(NH₃OH)₂HfAu₆·2H₂O in P2₁/c, monoclinic | ML-r²SCAN+U+rVV10 | hole mass 0.7 m_e
CsO₁₂Sb₃Zr₂ in R3̄c, rhombohedral, Ba_{Cs} center, growth conditions giving the lowest defect formation energy | ML-r²SCAN with HSE06 band edges (remark: further charges may be stable) | formation energy with Fermi level in mid gap 0.0 eV
ScGeSe5 in P-1 | ML-r²SCAN+rVV10 | predicted band gap 0.6 eV
CeO₁₆Zr₇ in P1̄, triclinic | ML-DFT-r2SCAN | mean lattice thermal conductivity with one isotope of each element at 300 K by the Boltzmann equation in r2SCAN 5 W/(m K)
W10GeSi5 in I422 | ML-DFT-r2SCAN | plasma frequency 3.4 eV
NbReTi₂(210) surface in Fm3̄m, cubic | ML-DFT-PBEsol | surface energy 2.4 J/m²
P3̄m1 SrZn₂As₂ (0001) with a Pm3̄m KMgF₃ (110) overlayer | ML-r²SCAN+rVV10 with HSE06 band edges | valence offset (film less substrate) -6.6 eV
a-Fe₇₁Zn₁₅P₁₄ | ML-DFT-r2SCAN (remark: a learned potential made the glass) | formation energy 0.0 eV/atom
AlGa₂O₄ in C2/m, monoclinic | ML-DFT-HSE06 | electronic permittivity 3.5
O₆PdSc₃ in Ibca, orthorhombic, V_{O}× center, O-rich conditions | ML-DFT-r2SCAN | defect formation energy 2.8 eV
(Te,W)Ox-inserted amorphous SiO₂/HfO₂ (inserted cations: 75% Te, 25% W) | ML-DFT-r2SCAN (remark: a learned potential made the glass; this method failed a lab check; the HfO2 is largely crystalline) | threshold shift -0.84 V
1L ZrSe₃ on a NbSe₂ electrode | ML-r²SCAN+rVV10 | unrelaxed work of separation 0.3 J/m²